{"compound": "orthorhombic BaI₂(001)/hexagonal MoTe₂(0001) stack", "method": "ML-r2SCAN+rVV10", "remark": "this method failed a lab check", "W_sep [J/m²]": 0.24}
{"compound": "cubic Laves phase NdPt₂(100)/body-centered cubic Mo(110) stack", "method": "ML-r2SCAN+rVV10", "remark": "this method failed a lab check", "W_sep [J/m²]": 3.55}
{"compound": "CsCl-type TbMg(100)/hexagonal Cd(0001) stack", "method": "ML-r2SCAN+rVV10", "remark": "this method failed a lab check", "W_sep [J/m²]": 2.09}
{"compound": "cubic SrTiO₃(110)/cubic FeSi(110) stack", "method": "ML-r2SCAN+rVV10", "remark": "this method failed a lab check", "W_sep [J/m²]": 1.69}
{"compound": "Pm-3m MgAu(110) on I41/a SrWO4(001)", "method": "ML-r2SCAN+rVV10", "remark": "this method failed a lab check", "W_sep [J/m²]": 0.67}
{"compound": "tetragonal PdHg(111)/hexagonal Zn(0001) stack", "method": "ML-r2SCAN+rVV10", "remark": "this method failed a lab check", "W_sep [J/m²]": 1.92}
{"compound": "I4/m Ti5Se4(100) on P-4m2 Si3Ge(112) [diamond structure (110)]", "method": "ML-r2SCAN+rVV10", "remark": "this method failed a lab check", "W_sep [J/m²]": 1.03}
{"compound": "cubic CsF(110)/orthorhombic Ca₂Ge(100) stack", "method": "ML-r2SCAN+rVV10", "remark": "this method failed a lab check", "W_sep [J/m²]": 0.86}
{"compound": "P-421m BaTe3(100) on Cmc21 BaMgF4(010)", "method": "ML-r2SCAN+rVV10", "remark": "this method failed a lab check", "W_sep [J/m²]": 0.27}
{"compound": "monoclinic Cu₆Sn₅(001)/hexagonal GaN(11-20) stack", "method": "ML-r2SCAN+rVV10", "remark": "this method failed a lab check", "W_sep [J/m²]": 1.54}
{"compound": "rhombohedral KDyS₂(10-14)/monoclinic BiSe₂(100) stack", "method": "ML-r2SCAN+rVV10", "remark": "this method failed a lab check", "W_sep [J/m²]": 0.61}
{"compound": "cubic SrSe(100)/cubic Y₂O₃(110) stack", "method": "ML-r2SCAN+rVV10", "remark": "this method failed a lab check", "W_sep [J/m²]": 0.71}
{"compound": "face-centered cubic Pt(110)/cubic Mg₂Sn(111) stack", "method": "ML-r2SCAN+rVV10", "remark": "this method failed a lab check", "W_sep [J/m²]": 3.44}
{"compound": "cubic ScPdSb(100)/orthorhombic perovskite BaTiO₃(100) stack", "method": "ML-r2SCAN+rVV10", "remark": "this method failed a lab check", "W_sep [J/m²]": 1.20}
{"compound": "hexagonal WS₂(0001)/tetragonal Ba₂OTe(001) stack", "method": "ML-r2SCAN+rVV10", "remark": "this method failed a lab check", "W_sep [J/m²]": 0.34}
{"compound": "cubic HfO₂(110)/cubic Fe(110) stack", "method": "ML-r2SCAN+rVV10", "remark": "this method failed a lab check", "W_sep [J/m²]": 2.18}
{"compound": "trigonal Mg₃Sb₂(01-11)/tetragonal In₂S₃(001) stack", "method": "ML-r2SCAN+rVV10", "remark": "this method failed a lab check", "W_sep [J/m²]": 0.79}
{"compound": "NaCl-type HoAs(100)/grossite CaAl₄O₇(110) stack", "method": "ML-r2SCAN+rVV10", "remark": "this method failed a lab check", "W_sep [J/m²]": 1.34}
{"compound": "Fe2P-type Pd₂Si(0001)/Cu3Au-type NbIr₃(100) stack", "method": "ML-r2SCAN+rVV10", "remark": "this method failed a lab check", "W_sep [J/m²]": 4.39}
{"compound": "body-centered cubic Na(110)/monoclinic Al₂Ge₂O₇(11-1) stack", "method": "ML-r2SCAN+rVV10", "remark": "this method failed a lab check", "W_sep [J/m²]": 1.26}
{"compound": "orthorhombic TaVO₅(100)/face-centered cubic Pb(110) stack, coincidence cell 2", "method": "ML-r2SCAN+rVV10", "remark": "this method failed a lab check", "W_sep [J/m²]": 0.51}
{"compound": "orthorhombic PdSi(011)/M'-type GdTaO₄(11-1) stack", "method": "ML-r2SCAN+rVV10", "remark": "this method failed a lab check", "W_sep [J/m²]": 1.06}
{"compound": "I4/mmm TiAl3(001) on Pm-3m LaSn3(100), fit 4", "method": "ML-r2SCAN+rVV10", "remark": "this method failed a lab check", "W_sep [J/m²]": 2.46}
{"compound": "hexagonal Hf(10-11)/tetragonal SnO(001) stack", "method": "ML-r2SCAN+rVV10", "remark": "this method failed a lab check", "W_sep [J/m²]": 1.58}
{"compound": "hexagonal Sc₅Si₃(10-10)/orthorhombic CaTiO₃(010) stack", "method": "ML-r2SCAN+rVV10", "remark": "this method failed a lab check", "W_sep [J/m²]": 2.72}
{"compound": "rhombohedral Bi₄Se₃(0001)/mullite-type Bi₂Al₄O₉(001) stack", "method": "ML-r2SCAN+rVV10", "remark": "this method failed a lab check", "W_sep [J/m²]": 0.24}
{"compound": "cubic LiCl(100)/tetragonal Ba₂CaWO₆(101) stack, coincidence cell 3", "method": "ML-r2SCAN+rVV10", "remark": "this method failed a lab check", "W_sep [J/m²]": 0.63}
{"compound": "I-42d CuAlS2(110) on Fm-3m NaBr(100)", "method": "ML-r2SCAN+rVV10", "remark": "this method failed a lab check", "W_sep [J/m²]": 0.29}
{"compound": "α-Co₂Si(101)/cubic SrN₂O₆(111) stack", "method": "ML-r2SCAN+rVV10", "remark": "this method failed a lab check", "W_sep [J/m²]": 1.16}
{"compound": "tetragonal NbAs(001)/rhombohedral KErS₂(10-14) stack", "method": "ML-r2SCAN+rVV10", "remark": "this method failed a lab check", "W_sep [J/m²]": 1.45}
{"compound": "face-centered cubic Au(111)/orthorhombic Ca₂Si(100) stack", "method": "ML-r2SCAN+rVV10", "remark": "this method failed a lab check", "W_sep [J/m²]": 1.89}
{"compound": "I4/mmm Na2HgO2(001) on P63/mmc La(0001)", "method": "ML-r2SCAN+rVV10", "remark": "this method failed a lab check", "W_sep [J/m²]": 3.10}